formula	symmetry	theory	minimum unscreened plasma frequency [eV]
Sr3Ir2Cu	Pnma	ML-DFT (r2SCAN)	1.3
SrMgZrIn2	Imm2	ML-DFT (r2SCAN)	2.0
Ag2Ra2N5	Pbam, orthorhombic	ML-DFT (r2SCAN)	1.1
CoVSrGe2	I-4m2, tetragonal	ML-DFT (r2SCAN)	1.1
Rh5VTi6	Cmmm, orthorhombic	ML-DFT (r2SCAN)	2.9
CrGeO2	P2/c	ML-r2SCAN+U	0.8
OsV2	Cmcm, orthorhombic	ML-DFT (r2SCAN)	4.4
Cr5AlB2	I4/mcm	ML-DFT (r2SCAN)	1.6
Hf5Y4N10	R-3m, rhombohedral	ML-DFT (r2SCAN)	3.3
Ga5Zn2Be2Ti	R-3m, rhombohedral	ML-DFT (r2SCAN)	4.2
Zn3AgSc2	Pmm2, orthorhombic	ML-DFT (r2SCAN)	3.6
In2Y3Te6	C2/m, monoclinic	ML-r2SCAN+rVV10	1.7
Ga3PtAl2	P1, triclinic	ML-DFT (r2SCAN)	3.5
ScSb2Zn2	P21/m, monoclinic	ML-DFT (r2SCAN)	1.3
Sr9Y2Nb3AlO20	P-42m	ML-DFT (r2SCAN)	0.2
TaZnCa	C2/m, monoclinic	ML-r2SCAN+rVV10	1.8
GaPdTm	Pnma, orthorhombic	ML-DFT (r2SCAN)	3.5
AuFe5Te3	C2/c, monoclinic	ML-DFT (r2SCAN)	1.5
In2CuSm	Cmcm, orthorhombic	ML-DFT (r2SCAN)	3.4
AuPd2NiFeTa	I4/mmm, tetragonal	ML-DFT (r2SCAN)	2.7
Sr2CaCo6Bi3Te6	P63/mmc	ML-r2SCAN+rVV10	0.5
CaSi5	P21/m, monoclinic	ML-DFT (r2SCAN)	1.0
Pt2Sr6Sb	P-31m, trigonal	ML-DFT (r2SCAN)	1.7
SnPt5Sc6	Immm, orthorhombic	ML-DFT (r2SCAN)	3.9